Neural-network predictions for real and hypothetical materials:

the TiMgCl5(0 0 1) surface (C2/c) was studied in ML-r²SCAN+U, where its E − E_VBM of occupied surface states equals 0.295 eV.
Within ML-DFT-r2SCAN, the Sr3NaSbO6(10-11) surface (R-3c) is found to have an E − E_VBM of occupied surface states of 0.534 eV.
The (010) surface of Ni3(BO3)2 (P-1) was studied in ML-DFT-r2SCAN, where its E − E_VBM of occupied surface states equals 0.336 eV.
Within ML-DFT-r2SCAN, a (1 1 0) slab of PdF4 (palladium tetrafluoride) (Fdd2) is found to have an E − E_VBM of occupied surface states of 0.405 eV.
the Ca2SrO3(21-32) surface (P-3m1) was studied in ML-DFT-r2SCAN, where its E − E_VBM of occupied surface states equals 0.181 eV.
Within ML-DFT-r2SCAN, the (001) surface of Ca3Ga4O9 (P-1) is found to have an E − E_VBM of occupied surface states of 0.62 eV.
the V2Al2ZrCaO11(0 0 1) surface (P43212) was studied in ML-DFT-r2SCAN, where its E − E_VBM of occupied surface states equals 0.302 eV.
the NdY3O6(10-11) surface (R-3) was studied in ML-DFT-r2SCAN, where its E − E_VBM of occupied surface states equals 0.82 eV.
A (0 1 0) slab of Rb3VO4 (rubidium orthovanadate) (Pnma) was studied in ML-DFT-r2SCAN, where its E − E_VBM of occupied surface states equals 0.222 eV.
the RaCaC2O6(0 0 1) surface (P21/m) was studied in ML-DFT-r2SCAN, where its E − E_VBM of occupied surface states equals 0.379 eV.
the Tl2Na3Cl9(11-21) surface (P-62m) was studied in ML-r²SCAN+rVV10, where its E − E_VBM of occupied surface states equals 0.380 eV.
Within ML-DFT-r2SCAN, the Nb2MgSrO7(1 0 1) surface (P-1) is found to have an E − E_VBM of occupied surface states of 0.493 eV.
the BiYS3(0 0 1) surface (Pnma) was studied in ML-DFT-r2SCAN, where its E − E_VBM of occupied surface states equals 0.160 eV.
Within ML-r²SCAN+rVV10, the Mg3CaSr2N4(0 0 1) surface (P-1) is found to have an E − E_VBM of occupied surface states of 0.182 eV.
Within ML-DFT-r2SCAN, the Ti2Li12SrO13(2 1 1) surface (Im-3m) is found to have an E − E_VBM of occupied surface states of 0.329 eV.
Within ML-DFT-r2SCAN, the (012) surface of Hf3O5(O2) (P21/m) is found to have an E − E_VBM of occupied surface states of 0.459 eV.